Values estimated by a neural network for known or invented materials (not calculations).

Within ML-r2SCAN+rVV10, Na(100) (Im-3m) deposited on Mo2B(001) (I4/mcm), coincidence cell 4 is found to have a work function of Na minus that of Mo2B of -2.4 eV.
Co(100) (Fm-3m) deposited on TiIr3(100) (Pm-3m) was studied in ML-r2SCAN+rVV10, where its work function of Co minus that of TiIr3 equals -0.7 eV.
Fm-3m LaBi(100) on P63/mmc NbSe2(0001) was studied in ML-r2SCAN+rVV10, where its work function of LaBi minus that of NbSe2 equals -2.0 eV.
Within ML-r2SCAN+rVV10, ThTe(111) (Pm-3m) deposited on CuAl(11-2) (C2/m) is found to have a work function of ThTe minus that of CuAl of -1.4 eV.